Surrogate-model predictions for materials that may not exist:

amorphous Fe72Zr19B9 by ML-r2SCAN (remark: a learned potential made the glass) => density 7.3 g/cm3
Ni₂₄Nb₁₁B₆₅ glass (at.%) by ML-r2SCAN (remark: a learned potential made the glass) => density 6.5 g/cm3
(ZrO₂)₀.₅₇₁(La₂O₃)₀.₁₄₃(TiO₂)₀.₁₇₁(SiO₂)₀.₁₁₄ glass by ML-r2SCAN+rVV10 (remark: a learned potential made the glass) => density 5.2 g/cm3
amorphous Sn86Ca14 oxide by ML-r2SCAN+rVV10 (remark: a learned potential made the glass) => density 6.1 g/cm3
Ga₃₁Ge₂₃Se₄₆ glass (at.%) by ML-r2SCAN+rVV10 (remark: a learned potential made the glass) => density 4.9 g/cm3
glassy Co₇₅Fe₁₇Hf₈ (at.%) by ML-r2SCAN (remark: a learned potential made the glass) => density 9.5 g/cm3
amorphous Fe58Ni42 oxide by ML-r2SCAN+rVV10 (remark: a learned potential made the glass) => density 5.6 g/cm3
(HfO₂)₀.₇₁₆(Ta₂O₅)₀.₀₉₁(TiO₂)₀.₁₄₈(Al₂O₃)₀.₀₄₅ glass by ML-r2SCAN+rVV10 (remark: a learned potential made the glass) => density 8.2 g/cm3
glassy Ga₈₀Ge₆Sb₁₄ (at.%) by ML-r2SCAN+rVV10 (remark: a learned potential made the glass) => density 5.8 g/cm3
Si₀.₈B₀.₂O₁.₀₃N₀.₅₈ glass by ML-r2SCAN+rVV10 (remark: a learned potential made the glass) => density 2.4 g/cm3
amorphous Al69Si17B14 oxide by ML-r2SCAN+rVV10 (remark: a learned potential made the glass) => density 2.8 g/cm3
amorphous Ti61Zr22B17 by ML-r2SCAN (remark: a learned potential made the glass) => density 5.1 g/cm3